Rough figures, taken from calculations and perturbed at random

Crystal & Symmetry & Case & Theory & Remark & Result \\
\hline
gallium nitride & - & pair made of substitutional F on the N site and substitutional Sc on the Ga site & approximate HSE06 hybrid DFT & - & (0/2+) transition level above the valence band 2.63 eV \\
aluminum nitride & - & pair made of substitutional Ge on the Al site and a vacant N site & approximate HSE06 hybrid DFT & Ge_Al–v_N(+4) may not be converged; at or just beyond a band edge in HSE06 & (3+/4+) transition level below the conduction band 5.67 eV \\
aluminum arsenide & - & pair made of substitutional C on the As site and a vacant Al site & approximate HSE06 hybrid DFT & C_As–v_Al(0) can rearrange into a lower defect; C_As–v_Al can rearrange into a lower defect; v_Al can rearrange into a lower defect & binding energy for neutral pair from neutral constituents (energy cost of separating the pair) -0.47 eV \\
magnesium oxide & - & pair made of substitutional Sc on the Mg site and substitutional Ti on the Mg site & approximate HSE06 hybrid DFT & - & (2+/3+) triple donor level above the valence band 2.69 eV \\
boron arsenide & F$\bar{4}$3m & migration of the Mn interstitial, zinc-blende, q = +1, unpaired electrons: 4 & approximate r2SCAN meta-GGA & - & three-dimensional migration energy 1.74 eV \\
ordered Hf$_{0.5}$Zr$_{0.5}$O$_2$ & Pc & pair made of substitutional Ta on the Hf site and a vacant Hf site, an ordered alloy & approximate HSE06 hybrid DFT & the host may rearrange around Ta_Hf–v_Hf(0) & (-/0) acceptor level above the valence band 1.55 eV \\
bixbyite indium(III) oxide & - & pair made of substitutional C on the O site and substitutional Zn on the In site & approximate HSE06 hybrid DFT & the host may rearrange around C_O(+4) & binding energy for ($\mathrm{C_{O}}$–$\mathrm{Zn_{In}}$)$^{3+}$ from $\mathrm{C_{O}}^{4+}$ + $\mathrm{Zn_{In}}^{-}$ (energy cost of separating the pair) 2.42 eV \\
indium phosphide & - & migration of the Cr interstitial, q = +1, unpaired electrons: 5 & approximate r2SCAN meta-GGA & - & three-dimensional migration energy 0.76 eV \\
monoclinic HfO2 & P21/c & vacancy of Hf next to interstitial H & approximate HSE06 hybrid DFT & v_Hf(-4) may not be converged & binding energy for ($\mathrm{Va_{Hf}}$–$\mathrm{H_{i}}$)$^{3-}$ from $\mathrm{Va_{Hf}}^{4-}$ + $\mathrm{H_{i}}^{+}$ (energy cost of separating the pair) 2.39 eV \\
zirconium silicate & I4$_1$/amd & migration of the K interstitial, zircon-type, q = +1 & approximate HSE06 hybrid DFT & - & energy barrier for migration along [0 0 1] 0.31 eV \\
α-quartz silica & - & pair made of substitutional C on the Si site and interstitial O & approximate HSE06 hybrid DFT & the host may rearrange around C_Si–O_i(+2) & binding energy for Fermi level at the valence band maximum (energy cost of separating the pair) 1.63 eV \\
silicon & - & pair made of Ge at a substitutional site and Te at a substitutional site & approximate HSE06 hybrid DFT & - & (+/2+) double donor level above the valence band 0.85 eV \\
hafnon (hafnium silicate) & - & pair made of substitutional Y on the Hf site and H at an interstitial site & approximate HSE06 hybrid DFT & - & binding energy for neutral pair from neutral constituents (energy cost of separating the pair) 6.08 eV \\
cubic Y2O3 & Ia-3 & Ge on Y's site next to Si on Y's site & approximate HSE06 hybrid DFT & - & binding energy for ($\mathrm{Ge_{Y}}$–$\mathrm{Si_{Y}}$)$^{2+}$ from $\mathrm{Ge_{Y}}^{+}$ + $\mathrm{Si_{Y}}^{+}$ (energy cost of separating the pair) 0.4 eV \\
beta-Ga2O3 & C2/m & N on O's site next to S on O's site & approximate HSE06 hybrid DFT & N_O–S_O(+5) may not be converged; the host may rearrange around N_O–S_O(+5); S_O(+4) may not be converged; the host may rearrange around S_O(+4) & binding energy for ($\mathrm{N_{O}}$–$\mathrm{S_{O}}$)$^{5+}$ from $\mathrm{N_{O}}^{+}$ + $\mathrm{S_{O}}^{4+}$ (energy cost of separating the pair) 0.7 eV \\
rutile germania & P4$_2$/mnm & pair made of substitutional N on the O site and substitutional N on the O site & approximate HSE06 hybrid DFT & - & (-/0) acceptor level above the valence band 2 eV \\
cadmium telluride & - & pair made of a vacant Te site and H at an interstitial site & approximate HSE06 hybrid DFT & - & binding energy for ($\mathrm{Va_{Te}}$–$\mathrm{H_{i}}$)$^{3+}$ from $\mathrm{Va_{Te}}^{2+}$ + $\mathrm{H_{i}}^{+}$ (energy cost of separating the pair) -0.38 eV \\
alpha-aluminum oxide & - & pair made of substitutional C on the Al site and interstitial O & approximate HSE06 hybrid DFT & some electrons of C_Al–O_i(-5) may be the host's own; C_Al–O_i(-5) may not be converged; C_Al–O_i(-7) is lower with its parts further apart; the host may rearrange around C_Al–O_i(-7); some electrons of C_Al–O_i(-7) may be the host's own; C_Al–O_i(-7) may not be converged & (7-/5-) transition level above the valence band 7.34 eV \\
beta-Si3N4 & P63/m & Si on N's site next to Ti on Si's site & approximate HSE06 hybrid DFT & - & (0/+) donor level above the valence band 2.34 eV \\
monoclinic ZrO2 & P21/c & Cl on O's site next to Mg on Zr's site & approximate HSE06 hybrid DFT & - & (2-/-) double acceptor level below the conduction band 0.52 eV \\
2H-molybdenum disulphide & P6$_3$/mmc & pair made of substitutional Re on the Mo site and a vacant S site & approximate HSE06 hybrid DFT & the donor level of Re_Mo is probably too deep & binding energy for ($\mathrm{Re_{Mo}}$–$\mathrm{Va_{S}}$)$^{+}$ from $\mathrm{Re_{Mo}}^{+}$ + $\mathrm{Va_{S}}^{0}$ (energy cost of separating the pair) -0.03 eV \\
disilicon dinitride oxide & Cmc2$_1$ & migration of the La interstitial, orthorhombic, q = +3 & approximate HSE06 hybrid DFT & - & energy barrier for migration along [0 0 1] 1.49 eV \\
germanium & - & pair made of a lattice vacancy and H at an interstitial site & approximate HSE06 hybrid DFT & - & binding energy for ($\mathrm{Va_{Ge}}$–$\mathrm{H_{i}}$)$^{-}$ from $\mathrm{Va_{Ge}}^{2-}$ + $\mathrm{H_{i}}^{+}$ (energy cost of separating the pair) 2.06 eV \\
anatase (titanium dioxide) & - & pair made of substitutional F on the O site and substitutional F on the O site & approximate HSE06 hybrid DFT & - & binding energy for Fermi level at the conduction band minimum (energy cost of separating the pair) 0.1 eV \\